Predictions of a model fitted to DFT for known or invented materials.

Calculations on a Ce (001) coating on Al-terminated LiAlO$_{2}$ (101) with ML-r2SCAN+rVV10 (remark: this method failed a lab check) yield a work of separation of 2.10 J/m².
With ML-r2SCAN+rVV10, we obtain for a Zn (0001) coating on Si-terminated Ti$_{3}$SiC$_{2}$ (0001) (remark: this method failed a lab check) a work of separation of 1.71 J/m².